Ba3Ni2Sn4 [C2/m] by ML-DFT (r2SCAN) -> bulk modulus K 44.2 GPa
KPuO2(NO3)3 [C2/c] by ML-r²SCAN+U -> bulk modulus K 14.0 GPa